Estimates for ideal, clean interfaces

* I4/mmm WSi2(001)/R-3m YOF(0001) junction: ML-estimated r2SCAN+rVV10 (remark: this method failed a lab check: work of separation) work of separation 0.51 J/m²
* R-3m Y2C(0001)/P6_3mc BeO(11-20) junction: ML-estimated r2SCAN+rVV10 (remark: this method failed a lab check: work of separation) work of separation 1.1 J/m²
* I4/mmm Gd2BiO2(103)/I-42d AgAlS2(101) junction: ML-estimated r2SCAN+rVV10 (remark: this method failed a lab check: work of separation) work of separation 0.98 J/m²
* Fm-3m Au(100)/Cmcm InVO4(010) junction: ML-estimated r2SCAN+rVV10 (remark: this method failed a lab check: work of separation) work of separation 0.68 J/m²
* Pnma InSbS3(001) on P212121 BaGeO3(001): ML-estimated r2SCAN+rVV10 work of separation 0.38 J/m²
* Fm-3m TbTe(100)/Fm-3m SnTe(110) junction: ML-estimated r2SCAN+rVV10 (remark: this method failed a lab check: work of separation) work of separation 0.79 J/m²
* F-43m AlAs(111)A/Fm-3m CaF2(111) junction: ML-estimated r2SCAN+rVV10 work of separation 1.04 J/m²
* P21/c Pd7Se2(001) on R3m MoS2(0001): ML-estimated r2SCAN+rVV10 (remark: this method failed a lab check: work of separation) work of separation 0.7 J/m²